| compound | method | remark | interfacial work of separation [J m⁻²] |
|---|---|---|---|
| CuPd(110) on Li3PO4(010) (lithiophosphate structure) | ML-r²SCAN+rVV10 | this method failed a lab check | 0.70 |
| Sr-ended cubic perovskite-structured strontium molybdate(IV) (001)–ruthenium aluminide (110) interface | ML-r²SCAN+rVV10 | this method failed a lab check | 1.35 |
| Ca(001) on TaSi2(0001) (C40 structure) | ML-r²SCAN+rVV10 | this method failed a lab check | 1.89 |
| rock salt-structured niobium carbide (001)–Pt<sub>3</sub>Sn(111) interface | ML-r²SCAN+rVV10 | this method failed a lab check | 2.41 |
| Al-ended 211 MAX-structured Ti<sub>2</sub>AlC(0001)–beryllium(0001) interface | ML-r²SCAN+rVV10 | this method failed a lab check | 2.69 |
| Pb(111) on Ti-ended Ti3AlC2(0001) (312 MAX structure) | ML-r²SCAN+rVV10 | this method failed a lab check | 2.74 |
| FeSi-structured cobalt monosilicide (001)–barium(110) interface | ML-r²SCAN+rVV10 | this method failed a lab check | 2.09 |
| Ta(110) on N-ended TaN(11−21) (ε-TaN structure) | ML-r²SCAN+rVV10 | this method failed a lab check | 4.29 |
| Al-ended 312 MAX-structured titanium aluminum carbide 312 (0001)–platinum(111) interface | ML-r²SCAN+rVV10 | this method failed a lab check | 4.85 |
| Sr(111) on MgAl2O4(001) (spinel structure) | ML-r²SCAN+rVV10 | this method failed a lab check | 0.58 |
| B-type pentoxide-structured niobium pentoxide (100)–nickel monoaluminide (110) interface | ML-r²SCAN+rVV10 | this method failed a lab check | 1.00 |
| rutile-structured zinc fluoride (110)–ruthenium aluminide (110) interface | ML-r²SCAN+rVV10 | this method failed a lab check | 0.82 |
| delafossite-structured PtCoO<sub>2</sub>(11−20)–potassium(110) interface | ML-r²SCAN+rVV10 | this method failed a lab check | 1.66 |
| rock salt-structured tantalum carbide (110)–aluminum(001) interface | ML-r²SCAN+rVV10 | this method failed a lab check | 3.63 |
| antifluorite-structured sodium oxide (111)–cobalt aluminide (110) interface | ML-r²SCAN+rVV10 | this method failed a lab check | 0.55 |
| wurtzite-structured zinc oxide (11−20)–scandium(0001) interface | ML-r²SCAN+rVV10 | this method failed a lab check | 3.42 |
| Al(111) on LiGaO2(100) (β-NaFeO2 structure) | ML-r²SCAN+rVV10 | this method failed a lab check | 1.88 |
| Hf-ended orthorhombic perovskite-structured strontium hafnate (101)–aluminum(001) interface | ML-r²SCAN+rVV10 | this method failed a lab check | 1.35 |
| boron nitride (110) (zinc blende type)–iridium(001) interface | ML-r²SCAN+rVV10 | this method failed a lab check | 2.53 |
| TiAl-ended antiperovskite-structured Ti<sub>3</sub>AlN(111)–titanium aluminide (101) interface | ML-r²SCAN+rVV10 | this method failed a lab check | 4.15 |
| β-NaFeO2-structured lithium gallate (010)–silver(111) interface | ML-r²SCAN+rVV10 | this method failed a lab check | 0.91 |
| Si-ended X1 oxyorthosilicate-structured lanthanum oxyorthosilicate (010)–tin(100) interface | ML-r²SCAN+rVV10 | this method failed a lab check | 0.54 |
| calcium hexaboride-structured lanthanum hexaboride (111)–silver(111) interface | ML-r²SCAN+rVV10 | this method failed a lab check | 1.35 |
| calcium hexaboride-structured lanthanum hexaboride (111)–vanadium(110) interface | ML-r²SCAN+rVV10 | this method failed a lab check | 3.55 |
| Ti-ended 312 MAX-structured titanium silicon carbide (0001)–rhodium(001) interface | ML-r²SCAN+rVV10 | this method failed a lab check | 6.29 |
| Mg(0001) on CaZrO3(001) (orthorhombic perovskite structure) | ML-r²SCAN+rVV10 | this method failed a lab check | 0.95 |
| orthorhombic perovskite-structured calcium stannate (001)–lead(001) interface | ML-r²SCAN+rVV10 | this method failed a lab check | 0.68 |
| molybdenum disilicide-structured molybdenum disilicide (101)–ruthenium aluminide (110) interface | ML-r²SCAN+rVV10 | this method failed a lab check | 4.09 |
| CoAl(110) on SnO2(110) (rutile structure) | ML-r²SCAN+rVV10 | this method failed a lab check | 1.99 |
| rutile-structured ruthenium dioxide (110)–indium(101) interface | ML-r²SCAN+rVV10 | this method failed a lab check | 1.95 |
| monoclinic tungsten trioxide-structured tungsten trioxide (−101)–lanthanum(111) interface | ML-r²SCAN+rVV10 | this method failed a lab check | 3.32 |
| germanium dioxide (0001) (quartz type)–AgMg(110) interface | ML-r²SCAN+rVV10 | this method failed a lab check | 0.72 |